crystal	symmetry	system	method	remark	result
3C-SiC(110)–YIn3 interface	-	-	ML-r2SCAN with HSE06 band edges	this method failed a lab check	electron barrier 0.70 eV
BiLiS2	R-3m	point defect H_i	ML-DD-RSH-CAM	further charges may be stable	transition level above valence band (0/-1) 1.79 eV
Cd13Nd4S20Zn	R3m	-	ML-HSE06+D3	-	electronic permittivity 5.39
Cu2GaAl3P2Se4	C2	-	ML-HSE06	-	predicted band gap 2.06 eV
F6In3Na	Fm-3m	point defect F_i	ML-HSE06	further charges may be stable	transition level above valence band (+1/0) 1.03 eV
C10H11ClO4S	P21	-	ML-HSE06	-	predicted band gap 4.98 eV
P3SSe2	Pnma	-	ML-r2SCAN+rVV10	-	bulk modulus 14.7 GPa
glassy 46.1Al2O3–27.8Y2O3–26.1SiO2 (mol%)	-	-	ML-r2SCAN	a learned potential made the glass	formation energy -3.33 eV/atom
O-terminated diamond(110)–Ta2AlC interface	-	-	ML-r2SCAN	-	interface energy -3.16 J/m²
GeAsSe(001) on top of GaGeTe(0001)	-	-	ML-r2SCAN+rVV10	this method failed a lab check	work of separation 0.22 J/m²
Ba10Ca17MgO28	C2	-	ML-r2SCAN	-	static dielectric constant 25.0
Cd4HgMg4P8Zn3	P1	-	ML-r2SCAN+rVV10	-	predicted band gap 1.01 eV
Ba13O31Sr3	Ama2	-	ML-r2SCAN	-	mean linear thermal expansion at 300 K 17.3 ppm/K
Ta2Se/1L MoSSe (Se side down) junction	-	-	ML-r2SCAN+rVV10 with HSE06 band edges	this method failed a lab check	electron barrier 0.41 eV
Zn0.25Mg0.75S0.1875Se0.8125/InP interface (substrate: GaSb(001))	-	-	ML-HSE06 + SOC	this method failed a lab check	electron barrier from the first layer into the second -0.71 eV
glassy 47.3Ta2O5–45SiO2–7.8Y2O3 (mol%)	-	-	ML-r2SCAN	a learned potential made the glass	static dielectric constant 12.5
c-BN(110)–Hf5Ga3 interface	-	-	ML-r2SCAN	-	interface energy 2.75 J/m²
CaF7GaSr	P21/c	(10-2) slab	ML-r2SCAN	-	ionization potential 8.61 eV
Cd(10-10)/1L SnS2 junction	-	-	ML-r2SCAN+rVV10 with HSE06 band edges	this method failed a lab check	electron barrier 0.14 eV
AgAl2NaO4	P63/mmc	-	ML-r2SCAN	-	static dielectric constant 9.1
Ca2PRh3	R-3m	-	ML-r2SCAN	-	shear modulus 55 GPa
Cr4HgSe8	R3m	-	ML-HSE06	-	predicted band gap 0.00 eV
MgSc3BiSO10	P21	at 300 K	ML-r2SCAN	-	isotopically pure lattice thermal conductivity 2.62 W/(m K)
Al0.8125Ga0.1875As0.25Sb0.75/In0.25Al0.75As0.375Sb0.625 interface (substrate: In0.125Al0.875Sb(001))	-	-	ML-HSE06 + SOC	this method failed a lab check	electron barrier from the first layer into the second 0.01 eV
As3Be2Ge3Sb4Sr3	Pm	-	ML-HSE06	-	predicted band gap 0.00 eV
RuSb2(010)/LaCuOS(102)	-	-	ML-r2SCAN+rVV10 with HSE06 band edges	-	valence offset (film less substrate) 0.25 eV
Ba2Po2S2SnZn	C2	-	ML-r2SCAN	-	static dielectric constant 20.1
GaRh2	Pnma	-	ML-r2SCAN	without LO-TO splitting	highest zone-center phonon 253 cm-1
Ag2BeSe4Si	I-4	-	ML-r2SCAN	-	electronic permittivity 6.85
Sr2Cu3Te18Ir8Rh4	P63mc	(11-22) surface	ML-r2SCAN	-	surface energy 0.70 J/m2
Bi4Pd4S13Se	P32	-	ML-r2SCAN+rVV10	-	predicted band gap 0.60 eV
glassy Ge23S44Se33	-	-	ML-r2SCAN+rVV10	a learned potential made the glass	density 3.21 g/cm³